{"formula": "amorphous 93SiO2·7Al2O3", "xc": "ML-r2SCAN meta-GGA", "remark": "a learned potential made the glass", "predicted bandgap energy with band tails included [eV]": 5.11}
{"formula": "CuBaRbCl4", "sg": "P21/m", "xc": "ML-r2SCAN+rVV10", "ΔH_f [eV/atom]": -2.11}
{"formula": "V2TiNiO8", "sg": "I-4m2", "xc": "ML-r2SCAN meta-GGA", "hole eff. mass [m_0]": 3.7}
{"formula": "Be2SnGeP4", "sg": "I-4", "case": "temperature: 300", "xc": "ML-r2SCAN+rVV10", "directionally averaged lattice thermal conductivity κ_l at 300 K for a monoisotopic composition (Peierls–Boltzmann equation, r2SCAN) [W/m·K]": 47}
{"formula": "AlGaN2(10-10)–Sb interface", "xc": "ML-r2SCAN with HSE06 band edges", "remark": "this method failed a lab check", "electron barrier height [eV]": 1.69}
{"formula": "amorphous Zr0.6Ti0.4O2 on GaN", "xc": "ML-r2SCAN with hybrid band edges", "remark": "a learned potential made the glass; this method failed a lab check", "electron barrier height [eV]": 0.91}
{"formula": "GeGa2S4 in bilayer form", "xc": "ML-r2SCAN+rVV10", "remark": "this method failed a lab check", "work of adhesion [J/m^2]": 0.309}
{"formula": "RhZr6N", "sg": "P-1", "xc": "ML-PBEsol with spin–orbit coupling", "ρ(300 K) [μΩ-cm]": 87}